Learned estimates of DFT results for real and hypothetical materials (not first-principles results):

At the ML-r2SCAN meta-GGA level, tetragonal La2CuZn7 (P-4m2) shows a shear modulus of 20.4 GPa.
According to ML-DFT-LDA, rhombohedral Y11MgRe14Ag5W7 (R-3m) has a shear modulus of 63 GPa.
At the ML-r²SCAN+rVV10 level, monoclinic NiTe7As21S15 (Cm) shows a shear modulus of 13.1 GPa.
At the ML-r2SCAN meta-GGA level, monoclinic ordered Hf0.2Ti0.8N (C2/m) shows a shear modulus of 185 GPa.
According to ML-r2SCAN meta-GGA, monoclinic Cs5NaSn4Te4Mo3 (P21/c) has a shear modulus of 6.6 GPa.
According to ML-r2SCAN meta-GGA, cubic Y5Zr8Ni2Ru2O6 (F-43m) has a shear modulus of 75 GPa.
According to ML-r2SCAN meta-GGA, rhombohedral Ru3GeSi2 (R3m) has a shear modulus of 92 GPa.
At the ML-r2SCAN meta-GGA level, orthorhombic MnAlB4 (C222) shows a shear modulus of 151 GPa.